Machine-learning estimates, not calculations

Within ML-predicted HSE06, a complex of boron on the silicon site and a N_i interstitial in 4H-SiC (remark: shallow levels aren't counted) is found to have a transition level above valence band (0/-1) of 2.06 eV.
Within ML-HSE06, one O atom in an interstitial position immediately neighbouring a vacancy left by a missing Al atom in alpha-Al2O3 in R-3c (remark: shallow levels aren't counted) is found to have an energy of the -1/-2 transition above the valence band top of 2.41 eV.
Nb at a site normally held by Hf as a nearest neighbour of Li occupying one Hf site in monoclinic HfO2 was studied in surrogate HSE06 (remark: shallow levels aren't counted), where its transition level above valence band (+1/0) equals 0.92 eV.
Within estimated HSE06, a complex of silicon at a zirconium site and a chromium interstitial in monoclinic ZrO2 is found to have a complex binding energy, Si_Zr(+1) + Cr_i(+3) → Si_Zr–Cr_i(+4) of 0.73 eV.
A complex of antimony in place of one gallium atom and a gallium atom at an interstitial site in hexagonal GaN was studied in estimated HSE06, where its binding energy (positive if they attract) (Sb_Ga(+2) + Ga_i(+3) → Sb_Ga–Ga_i(+5)) equals -2.63 eV.